Machine-learning estimates, not calculations

zinc-blende CdTe, 0 state of interstitial Ru atoms by surrogate r2SCAN → long-range migration barrier 0.72 eV
rhombohedral LiTaO3, +2 state of Ge(i) by ML-predicted HSE06 → hopping barrier for long-range diffusion 1.57 eV
C, vacancy-mediated Zn_C (V_C partner), q = +2, diamond-cubic by estimated HSE06 → hopping barrier for long-range diffusion 7.58 eV
AlN (P63mc), interstitial Hf atoms with charge +4, wurtzite by estimated r2SCAN → migration barrier 1.93 eV
ZrO2 (P21/c), aluminum hopping via vacancies, monoclinic, on Zr's site, paired with a vacancy of Zr, charge -5 by ML-r2SCAN → migration barrier 2.25 eV
HfO2 (Pca21), migration of interstitial Br, polar orthorhombic, charge +3 by surrogate r2SCAN → migration enthalpy 1.6 eV
GaSb, N(i)^-2, zinc-blende by ML-estimated r2SCAN → migration barrier 1.08 eV
Ta (Im-3m), N_Ta with a neighbouring V_Ta, bcc by estimated r2SCAN → migration energy 1.48 eV
wurtzite GaN, Ni on interstitial sites in the +1 charge state by ML-estimated r2SCAN → activation energy for migration 0.82 eV
GeO2, Cr(i), q = +4, α-quartz by ML-r2SCAN → rate-limiting migration barrier 1.04 eV
SiC, C-site Sn with an adjacent C vacancy with charge -2, 4H by surrogate r2SCAN → migration barrier 4.63 eV
BeO (P63mc), As_Be-V_Be pair in charge state -1, wurtzite by ML-HSE06 → long-range migration barrier 2.39 eV
MgO (Fm-3m), vacancy-assisted Ag on Mg sites (with V_Mg) with charge -2, rock-salt by ML-r2SCAN → energy barrier for diffusion (excluding formation) 2.16 eV
YOF, Zr on interstitial sites [+4], rhombohedral by estimated r2SCAN → long-range migration barrier 2.43 eV
α-Al2O3, -3 state of Zn on Al moving with a neighbouring V_Al by ML-estimated r2SCAN → migration enthalpy 2.43 eV
zinc-blende ZnTe, +2 state of C on interstitial sites by ML-estimated HSE06 → migration barrier 0.85 eV